SmF₃ (space group P3̄c1) by ML-HSE06 (remark: 4f levels left out) => estimated electronic band gap E_g with SOC included 9.09 eV
AgY₅S₈ (space group F4̄3m) by ML-r2SCAN => vibrational free energy at 600 K -147 meV per atom
Ba3MgU2O9 (space group P-3m1) by ML-r²SCAN+U => V/N 15.6 Å³ per atom
Pd₈Si₂N (space group C2/m) by ML-r2SCAN => volume-specific absorption cross-section σ_abs/V of a small sphere in H₂O (400–700 nm) 18.0 μm²/μm³